Rough figures, taken from calculations and perturbed at random

We ran approximate HSE on a vacancy–sulfur defect pair (V_O–S_O) in baddeleyite-type HfO2 (remark: S_O–v_O(+6) is lower with its parts further apart; S_O–v_O(+6) has rearranged away from the named sites; S_O–v_O(+6) may not be converged; the host may rearrange around S_O–v_O(+6); a level of S_O–v_O may be missing) and found that its binding energy E_b for S_O^{••••} + V_O^{••} ⇌ (S_O-V_O)^{••••••} (> 0 is attractive) is -1.12 eV.
We ran approximate HSE on a vacancy–cadmium defect pair (V_Ga–Cd_Ga) in α-GaN (remark: Cd_Ga–v_Ga(+2) can rearrange into a lower defect; the host may rearrange around Cd_Ga–v_Ga(+2); Cd_Ga–v_Ga can rearrange into a lower defect) and found that its binding energy E_b for Cd_Ga^{•} + V_Ga^{•} ⇌ (Cd_Ga-V_Ga)^{••} (> 0 is attractive) is 2.1 eV.
We ran approximate HSE on a hydrogen–scandium defect pair (H_i–Sc_Si) in 4H-SiC and found that its binding energy E_b for Sc_Si′ + H_i′ ⇌ (Sc_Si-H_i)′′ (> 0 is attractive) is 0.16 eV.